Output of a DFT surrogate for real and hypothetical materials (not calculations).

compound; symmetry; method; E_f [eV atom⁻¹]
CdPo; F-43m; ML-r2SCAN; -0.34
K3Na2SnAs3; Cmce; ML-r2SCAN+rVV10; -0.60
HGaBr4; P-42c; ML-r2SCAN+rVV10; -0.69
CuAuCl4; C2/c; ML-r2SCAN+rVV10; -0.55